Every entry in this file is a machine-learned estimate of what the listed functional would return, not a calculated or measured result. Some random noise has been added.

Result for interstitial Hf attached to a single Mg4V defect in Ge, ML-estimated HSE06 level, attachment energy (one extra neutral interstitial joining a neutral cluster, positive if bound): 1.99 eV.
[ML-estimated HSE06] The defect-defect binding energy for the first-neighbour pair formed by Hf on a host lattice site and interstitial Mo in Ge (Fd-3m) (remark: all defects neutral) is 1.60 eV.
Result for a vacancy whose nearest neighbours include one In and two N in Si, ML-estimated HSE06 level, total binding energy (fully separated minus clustered, neutral charge states throughout): 6.2 eV.
The ML-estimated HSE06 result for the pairing energy (isolated neutral defects minus neutral pair, positive if bound) of Ge (Fd-3m) with the As-on-Ge substitution sitting right next to an interstitial Zn atom is 0.3 eV.
The short answer is that the ML-estimated HSE06 attachment energy (one extra neutral interstitial joining a neutral cluster, positive if bound) for the Pd interstitial bound to the dopant-decorated vacancy P3V in silicon is about 3.7 eV.
Checked the ML-estimated HSE06 pair binding energy (energy of the isolated neutral defects minus that of the neutral pair) for a complex of the H_i defect and Ag substituting for Ge at nearest-neighbour separation in SiGe and got 1.9 eV.
In ML-estimated HSE06, the defect-pair binding energy associated with Bi on the Si sublattice and F occupying one Ge site in adjacent positions in the SiGe lattice (remark: all defects neutral) is 1.9 eV.
System: SiGe with Se substituting for Si sitting right next to the C_Si substitutional defect; functional: ML-estimated HSE06; pair dissociation energy (energy needed to split the neutral pair into isolated neutral defects): 0.5 eV.
For the capture energy (drop in energy on adding one neutral interstitial to the neutral cluster) of the complex formed when the Zr_i defect joins a monovacancy with one P substituted in its first shell in silicon, ML-estimated HSE06 yields 3.4 eV.
If ML-estimated HSE06 is used for the complex formed when interstitial H joins the vacancy-centred In4V cluster in Si (Fd-3m), the resulting interstitial detachment energy (cost of moving the added interstitial far from the cluster, all species neutral) is 1.5 eV.
As for the nearest-neighbour configuration of substitutional Ta on the Si site and substitutional Al in silicon, the binding energy (cost of moving the two defects far apart, all species neutral) with ML-estimated HSE06 comes out at 1.0 eV.
Our ML-estimated HSE06 estimate of the interstitial trapping energy (energy before capture minus energy after, neutral charge states throughout) for the complex formed when interstitial vanadium joins a monovacancy with two N substituted in its first shell in silicon is about 2.57 eV.
Evaluating the sequential binding energy (energy with which the preformed neutral cluster holds one further neutral interstitial) for interstitial F bound to the vacancy-dopant cluster C3V in germanium with ML-estimated HSE06 gives 2.39 eV.
